Surrogate-model predictions

formula, case, functional, "complex binding energy (Au_Si^{0} + K_i^{+} ⇌ (Au_Si–K_i)^{+}, energy cost of separating the pair) [eV]"
Si (silicon), defect pair of a substitutional Au impurity and K at an interstitial site (Au_Si–K_i), ML-HSE06, 0.3